Properties predicted by machine learning for real and hypothetical materials (not first-principles results)

Within ML-r2SCAN with HSE06 band edges, the MoPt2Si3/O-terminated diamond (111) contact (remark: this method failed a lab check) is found to have a Schottky barrier to the conduction band of 2.7 eV.
The (001) surface of Li7I8 [C2] was studied in ML-r2SCAN+D4, where its surface energy γ equals 0.2 J/m².
MgAg6Sn3Hg2Te12 [Pmn21] was studied in ML-GW (G0W0@HSE06), where its predicted energy gap equals 0.9 eV.
AgIn3Se5 [P1] was studied in ML-HSE06, on the structure from r2SCAN+rVV10, where its ε_∞ (HSE06) equals 6.9.
Within ML-r2SCAN, crystalline HfSiC2 on amorphous Al2O3 (remark: a learned potential made the glass; this method failed a lab check) is found to have an effective work function (EWF) of 4.2 eV.
Within ML-HSE06 + spin-orbit coupling, the In0.125Al0.125Ga0.75Sb/In0.25Al0.75As0.125Sb0.875 interface grown on GaSb(001) (remark: this method failed a lab check) is found to have a barrier height for holes going from In0.125Al0.125Ga0.75Sb to In0.25Al0.75As0.125Sb0.875 of 0.3 eV.
Pt5AgAs [P4/mmm] was studied in ML-PBEsol + spin-orbit coupling, where its electron-phonon resistivity at 300 K equals 20 micro-ohm cm.
Within ML-r2SCAN+rVV10 with HSE06 band edges, Sb_Co in ThCoSb [F-43m] (optimal growth conditions for forming the defect) (remark: further charges may be stable) is found to have a formation energy ΔE_f with the Fermi level at the center of the bandgap of 1.9 eV.
amorphous La36Ti36Ta28 oxynitride with 27% N was studied in ML-r2SCAN+rVV10 (remark: a learned potential made the glass), where its formation energy equals -2.9 eV atom⁻¹.
NaTlBi4 [Cmcm] was studied in ML-r2SCAN+rVV10, where its predicted energy gap equals 0.0 eV.
Within ML-r2SCAN, HfZrB4 [P6/mmm] is found to have a predicted energy gap of 0.0 eV.
Within ML-r2SCAN+rVV10, amorphous Sb19Ge7S74 (remark: a learned potential made the glass) is found to have a formation energy of -0.1 eV atom⁻¹.
Within ML-r2SCAN, neutral V_Li in Li2SnO3 [Fddd] (Li-rich growth conditions) is found to have a formation energy E_f of 5.2 eV.
Within ML-r2SCAN, Ba4YInO7 [P-1] is found to have a predicted energy gap of 3.5 eV.
Within ML-r2SCAN+rVV10 with HSE06 band edges, a Cu3Au (111) coating on HfO2 (−111) (baddeleyite type) is found to have a Schottky barrier to the conduction band of 2.1 eV.
the β-(AlxGa1−x)2O3 (x = 0.625)/β-Ga2O3 interface grown on β-Al0.75In0.25GaO3(001) was studied in an ML model of a dielectric-dependent hybrid + spin-orbit coupling (remark: this method failed a lab check), where its barrier height for holes going from β-Al1.25Ga0.75O3 to β-Ga2O3 equals -0.2 eV.